compound & space group & theory & average electron effective mass [mₑ] \\
\hline
triclinic Rb4Re2O9 (rubidium rhenium oxide) & P1, #1 & ML-r²SCAN & 8.7 \\
monoclinic LaYCoAlO6 & P21, #4 & ML-r²SCAN & 1.93 \\
Si14H16N2S2 & P21/c & ML-r2SCAN+rVV10 & 1.35 \\
monoclinic Cs2Al2Sb2O & C2/m, #12 & ML-r2SCAN+rVV10 & 0.37 \\
monoclinic CsLiSnAs2 (cesium lithium tin arsenide) & C2/m, #12 & ML-r2SCAN+rVV10 & 0.179 \\
monoclinic Li2Sr2NpS5 (lithium strontium neptunium sulfide) & C2/m, #12 & ML-r²SCAN & 9.8 \\
orthorhombic RbLi2NbS4 (rubidium lithium niobium sulfide) & Ama2, #40 & ML-r2SCAN+rVV10 & 2.22 \\
orthorhombic YMnO(AsO4) & Pnnm, #58 & ML-r2SCAN+U & 0.50 \\
monoclinic Li(H2Se)(SeH) & C2/m, #12 & ML-r2SCAN+rVV10 & 0.48 \\
monoclinic La2PdMnO6 (lanthanum palladium manganese oxide) & C2/m, #12 & ML-r²SCAN & 1.38 \\
monoclinic RuGa2TeO6 & C2/c, #15 & ML-r2SCAN+U & 2.25 \\
C10H5ClF2P2OSe & P-1 & ML-r2SCAN+rVV10 & 4.7 \\
triclinic C12H20OGe4 & P-1, #2 & ML-r2SCAN+rVV10 & 2.58 \\
LuScAl2O6 & P21 & ML-r²SCAN & 5.8 \\
cubic MnTiF6 (manganese(II) hexafluorotitanate) & Fm-3m, #225 & ML-r2SCAN+U & 22.7 \\
tetragonal Sc4As2W3O18 & P42/mnm, #136 & ML-r²SCAN & 3.0 \\
monoclinic BaTiGe2O7 & C2, #5 & ML-r²SCAN & 10.1 \\
rhombohedral SrInAsTe & R3m, #160 & ML-r2SCAN+rVV10 & 0.105 \\
monoclinic MgZn2O3 (magnesium zinc oxide) & Cc, #9 & ML-r²SCAN & 0.28 \\
triclinic C14H28N2O6 & P-1, #2 & ML-r2SCAN+rVV10 & 6.0 \\
monoclinic K3VF6 (potassium vanadium fluoride) & C2/m, #12 & ML-r2SCAN+U & 41 \\
RbWP2S7 & C2 & ML-r2SCAN+rVV10 & 3.1 \\
triclinic Bi3NbO4Se3 & P-1, #2 & ML-r²SCAN & 0.48 \\
rhombohedral MnHgS3 (manganese mercury sulfide) & R-3, #148 & ML-r²SCAN & 0.87 \\